# Approximate values from a learned model for real and hypothetical materials (not simulated directly)

ML-r2SCAN+SOC gives Ba2Ge2Te5 (P21/c) a SOC-corrected r2SCAN band gap of 1.0 eV.
ML-r2SCAN+SOC gives PrErMoWBr2O8 (Cmcm) (remark: 4f levels left out) a SOC-corrected r2SCAN band gap of 2.0 eV.
ML-r2SCAN+SOC predicts that CsVO2(WO4) (P212121) has a SOC-corrected r2SCAN band gap of 2.6 eV.
ML-r2SCAN+SOC gives Ir<sub>2</sub>(SeO<sub>4</sub>)<sub>3</sub> (No. 148) a SOC-corrected r2SCAN band gap of 1.5 eV.
ML-r2SCAN+SOC gives Cd2LaV3O11 (P21/c) a SOC-corrected r2SCAN band gap of 3.4 eV.
ML-r2SCAN+SOC gives RuSi<sub>4</sub>P<sub>4</sub> (No. 1) a SOC-corrected r2SCAN band gap of 1.7 eV.
ML-r2SCAN+SOC predicts that ordered Ca<sub>3</sub>P<sub>0.5</sub>As<sub>1.5</sub> (No. 36) has a SOC-corrected r2SCAN band gap of 1.5 eV.
ML-r2SCAN+SOC gives NaRhGeO4 (P21/m) a SOC-corrected r2SCAN band gap of 2.0 eV.